| Compound | Method | Remark | Interface separation energy [J m-2] |
|---|---|---|---|
| MoTe$_{2}$(001) [P2$_{1}$/m]/VNi$_{3}$(001) [I4/mmm] interface | ML-r²SCAN+rVV10 | this method failed a lab check | 1.9 |